# Learned estimates of DFT results for real and hypothetical materials (not first-principles results)

ML-PBEsol run on Ti₂AsAl₄Na (space group Cmmm), (0 1 0) slab finished: γ_surf = 0.48 J/m2
ML-r²SCAN+rVV10 run on monolayer WSSe (Se side down) on In(101) finished: rigid work of separation = 0.40 J/m2
ML-r²SCAN run on Pd (palladium), W as a dilute alloying solute finished: solution energy relative to the elemental solute = -0.84 eV
an ML model of a dielectric-dependent hybrid + SOC run on β-Ga₁.₅In₀.₅O₃–β-Ga₂O₃ heterointerface, strained to β-Ga₂O₃ (001) (remark: this method failed a lab check) finished: valence-band offset (β-In₀.₅Ga₁.₅O₃ minus β-Ga₂O₃) = 0.11 eV
ML-r²SCAN+rVV10 run on Ra5Bi2O2 (space group P4/mmm), (100) surface finished: ionization potential (IP) = 2.12 eV
ML-r²SCAN+D4 run on Th₄NpS₁₀ (space group I4/m), (3 1 0) slab finished: ionization potential (IP) = 5.81 eV
ML-r²SCAN run on Ca3SiO4Cl2 (space group P21/c) finished: CBM effective mass = 0.49 m_e
ML-r²SCAN run on RuAl contact on InAlAs₂(001) finished: interface energy per unit area = 1.03 J/m2
ML-r²SCAN run on Ga₂Te₅ (digallium pentatelluride) (space group I4/m), neutral vacancy on the Ga sublattice (V(Ga)), Ga-rich conditions finished: E_form = 2.82 eV
an ML model of a dielectric-dependent hybrid + SOC run on Ag₀.₅K₀.₅NbO₃–Pb₀.₅Ca₀.₅ZrO₃ heterointerface, strained to SrTiO₃ (001) (remark: this method failed a lab check) finished: valence-band offset (K₀.₅Ag₀.₅NbO₃ minus Ca₀.₅Pb₀.₅ZrO₃) = -0.76 eV
ML-r²SCAN+U run on Sc₃Mn₂O₆ (space group Amm2) finished: bulk modulus B0 = 151 GPa
ML-r²SCAN run on MgTaAl₂ (space group P4/mmm) finished: modulus of rigidity (G) = 73 GPa
ML-r²SCAN run on K₂PbMgO₄ (space group P2/c) finished: formation energy = -1.77 eV/atom
ML-r²SCAN run on TaCo/amorphous ZrO₂ gate stack (remark: a learned potential made the glass) finished: unrelaxed work of adhesion = 3.38 J/m2
ML-r²SCAN run on CoAl5(BO3)6 (space group P321) finished: mh* = 6.6 m_e
ML-r²SCAN run on CrNi₃As₄ (space group Pm) finished: bulk modulus B0 = 115 GPa
ML-r²SCAN run on Ba₁₂SrAg₆Sb₂As₂ (space group R3) finished: formation energy = -0.66 eV/atom
ML-r²SCAN+rVV10 with HSE06 band edges run on P6₃/mmc WSe₂(0001)/F4̄3m GaP(110) heterostructure finished: valence-band offset (WSe₂ minus GaP) = 0.65 eV
ML-r²SCAN run on Y₄AsP₂ (space group Cmcm) finished: formation energy = -1.57 eV/atom
ML-r²SCAN run on Co3Al on amorphous SiO2 (remark: a learned potential made the glass) finished: unrelaxed work of adhesion = 0.89 J/m2
ML-r²SCAN run on Ti9V5Rh6 (space group Fm-3m), (311) surface finished: work function φ = 3.80 eV
ML-r²SCAN+rVV10 run on ScGaTe₃ (space group Pnma) finished: CBM effective mass = 0.77 m_e
ML-r²SCAN run on Pd₃Zn (space group Pnma) finished: intrinsic resistivity at 300 K = 16.3 micro-ohm cm
ML-r²SCAN+rVV10 run on Cmcm HfGe₂(010) on a Fm3̄m BaO(100) substrate, lattice match 2 (remark: this method failed a lab check) finished: separation work = 1.25 J/m2
ML-r²SCAN+rVV10 with HSE06 band edges run on Fd3̄m TiW(100) [bcc (100)] on an I4/m Ba₂CaWO₆(110) substrate (remark: this method failed a lab check) finished: Schottky barrier to the conduction band = 0.48 eV
ML-HSE06 run on Sr4ThTi3O12 (space group I4mm) finished: estimated electronic band gap = 3.68 eV
ML-r²SCAN+U run on Rh₆O₁₃ (space group C2/m), neutral vacancy on the Rh sublattice (V(Rh)), Rh-rich conditions finished: E_form = 4.54 eV
ML-HSE06 run on Al₄HfO₈ (space group C2/m), (2 0 1̄) slab, from the bulk band edges finished: ionization potential (IP) = 10.13 eV
ML-HSE06 on a learned potential's paths run on RbSr₂BiO₅ (space group P2₁/c), Rb vacancy hopping, ion charge: 2, path: the easiest finished: diffusion energy barrier = 0.81 eV
ML-HSE06 run on BiSbCl₆ (space group Pmn2₁) finished: estimated electronic band gap = 3.92 eV
ML-r²SCAN+D4 run on ScBi₃Se₆ (space group R3̄m), (0001) slab finished: ionization potential (IP) = 6.27 eV
ML-r²SCAN+rVV10 run on interface between Zn(0001) and O-terminated PtCoO₂(011̄1) (remark: this method failed a lab check) finished: ideal work of separation (W_sep) = 1.77 J/m2